Machine-learning estimates for possibly hypothetical materials (not first-principles results):

At the ML-DFT-r2SCAN level, hexagonal Mg<sub>6</sub>B<sub>8</sub>W<sub>2</sub>N<sub>5</sub> (P-6m2, hexagonal) shows an elastic modulus of 361 GPa.